Machine-learning estimates, not calculations

crystal & functional & remark & work of separation [J/m²] \\
\hline
TaN (11-20) (P-62m) on a cubic BaSnO₃ (100) substrate & ML-r²SCAN+rVV10 & this method failed a lab check: work of separation & 1.7 \\